Surrogate-model predictions:

## cubic MgSe (Fm-3m), point defect N_{Se}
ML-r2SCAN with HSE06 band edges results
remark: further charges may be stable
E(0/-1) - E_VBM: 0.4 eV